{"formula": "glassy SiO2–HfO2 (84 mol% SiO2, 16 mol% HfO2)", "xc": "ML-r2SCAN+rVV10", "remark": "a learned potential made the glass", "Young's modulus (Y) [GPa]": 69}
{"formula": "amorphous Ge94Ta6 oxide", "xc": "ML-r2SCAN+rVV10", "remark": "a learned potential made the glass", "formation energy per atom (E_form) [eV per atom]": -1.8}